Machine-learning estimates, not calculations

According to ML-estimated r2SCAN+rVV10, orthorhombic CuSe₂(010)/trigonal SnSe₂(0001) (remark: this method failed a lab check: work of separation) has a W_sep of 0.25 J/m2. According to ML-estimated r2SCAN+rVV10, Fe(110) on K-ended KMgF3(001) (cubic perovskite structure) (remark: this method failed a lab check: a work of adhesion's change between two substrates) has a W_sep of 0.27 J/m2. According to ML-estimated r2SCAN+rVV10, cubic LaSn₃(111)/trigonal BaMg₂As₂(0001) (remark: this method failed a lab check: work of separation) has a W_sep of 0.81 J/m2. At the ML-estimated r2SCAN+rVV10 level, face-centered cubic Pd(110)/FeSi-type PdGa(110) shows a W_sep of 4.22 J/m2. According to ML-estimated r2SCAN+rVV10, Cu3Au-type VIr₃(100)/cubic TaN(100) has a W_sep of 4.39 J/m2. At the ML-estimated r2SCAN+rVV10 level, the interface between Be(0001) and ζ-Fe2N-structured W₂C(111) (remark: this method has passed no lab check, and failed one on pairs that react) shows a W_sep of 3.17 J/m2. According to ML-estimated r2SCAN+rVV10, delafossite PtCoO₂(011̄2)/rutile-type RuO₂(101) has a W_sep of 1.66 J/m2. According to ML-estimated r2SCAN+rVV10, tetragonal NbP(001)/rhombohedral KErTe₂(112̄0) (remark: this method failed a lab check: work of separation) has a W_sep of 1.64 J/m2. According to ML-estimated r2SCAN+rVV10, cubic NbO(100)/rhombohedral double perovskite Ba₂BiSbO₆(112̄0) (remark: this method failed a lab check: work of separation) has a W_sep of 2.74 J/m2. At the ML-estimated r2SCAN+rVV10 level, NaCl-type TbN(100)/trigonal MgBe₂N₂(0001) shows a W_sep of 1.13 J/m2. At the ML-estimated r2SCAN+rVV10 level, Fm-3m NiSi2(111) on Pm-3m TlBr(100) (remark: this method failed a lab check: work of separation) shows a W_sep of 0.37 J/m2. According to ML-estimated r2SCAN+rVV10, Pm-3m YMg(100) on Fm-3m HoTe(100) has a W_sep of 1.45 J/m2. According to ML-estimated r2SCAN+rVV10, hexagonal Ti(101̄1)/lorándite TlAsS₂(001) (remark: this method failed a lab check: work of separation) has a W_sep of 3.66 J/m2. At the ML-estimated r2SCAN+rVV10 level, tetragonal InGaP₂(001) [zincblende (100)]/monoclinic Al₂O₃(100) shows a W_sep of 0.54 J/m2. At the ML-estimated r2SCAN+rVV10 level, Fd-3m YRh2(111) on R-3c Ni3C(10-14) shows a W_sep of 4.07 J/m2. According to ML-estimated r2SCAN+rVV10, rhombohedral perovskite LaCuO₃(011̄2)/body-centered cubic Mo(110) has a W_sep of 5.8 J/m2.